Machine-learning estimates, not calculations

Within ML-predicted DFT (r2SCAN), interstitial Br (Br_{i}) diffusion in bixbyite O3Sc2 (q=-1) is found to have a migration barrier of 1.65 eV.

Interstitial Mo (Mo_{i}) diffusion in 3C-CSi (q=+2) was studied in estimated DFT (r2SCAN), where its migration barrier equals 2.51 eV.

Within ML-predicted DFT (r2SCAN), vacancy-assisted diffusion of substitutional Se on O sites in rutile O2Ti (q=0) is found to have a migration barrier of 2.46 eV.

Within ML-estimated DFT (r2SCAN), vacancy-assisted diffusion of substitutional S on Se sites in zinc-blende SeZn (q=+2) is found to have a migration barrier of 1.43 eV.

Within ML-DFT (r2SCAN), interstitial Ni (Ni_{i}) diffusion in rhombohedral LiO3Ta (q=+1) is found to have a migration barrier of 1.24 eV.

Within ML-estimated DFT (r2SCAN), interstitial N (N_{i}) diffusion in polar orthorhombic HfO2 (q=-3) is found to have a migration barrier of 1.33 eV.

Within estimated DFT (r2SCAN), interstitial vanadium diffusion in bulk 2H-S2W (q=+1) is found to have a migration barrier of 1.27 eV.

Interstitial Ti (Ti_{i}) diffusion in rhombohedral FOY (q=+1) was studied in surrogate DFT (r2SCAN), where its migration barrier equals 2.01 eV.

Within surrogate DFT (r2SCAN), interstitial Pt (Pt_{i}) diffusion in zinc-blende AsB (q=0) is found to have a migration barrier of 1.3 eV.

Within ML-DFT (r2SCAN), In migration by the interstitial mechanism in Si2N2O [Cmc21] (orthorhombic, charge +3) is found to have a migration barrier of 0.94 eV.

Interstitial Ru (Ru_{i}) diffusion in zinc-blende GaSb (q=+2) was studied in ML-predicted DFT (r2SCAN), where its migration barrier equals 0.93 eV.

Within estimated hybrid DFT (HSE06), interstitial I (I_{i}) diffusion in diamond-cubic Ge (q=-1) is found to have a migration barrier of 1.3 eV.

Within ML-DFT (r2SCAN), vacancy-assisted diffusion of substitutional Ge on Zn sites in wurtzite OZn (q=0) is found to have a migration barrier of 1.65 eV.

Interstitial Cr (Cr_{i}) diffusion in zinc-blende TeZn (q=+3) was studied in ML-hybrid DFT (HSE06), where its migration barrier equals 1.23 eV.

Within surrogate hybrid DFT (HSE06), interstitial Pt (Pt_{i}) diffusion in rutile GeO2 (q=0) is found to have a migration barrier of 0.82 eV.

Interstitial S (S_{i}) diffusion in zircon-type O4SiZr (q=0) was studied in ML-estimated DFT (r2SCAN), where its migration barrier equals 0.41 eV.

Within ML-predicted hybrid DFT (HSE06), interstitial In (In_{i}) diffusion in cuprite Cu2O (q=+1) is found to have a migration barrier of 0.6 eV.

Within estimated hybrid DFT (HSE06), interstitial Cr (Cr_{i}) diffusion in ordered ferroelectric HfO4Zr (q=+2) is found to have a migration barrier of 2.35 eV.

Interstitial Hf (Hf_{i}) diffusion in zinc-blende GaP (q=+1) was studied in estimated DFT (r2SCAN), where its migration barrier equals 1.75 eV.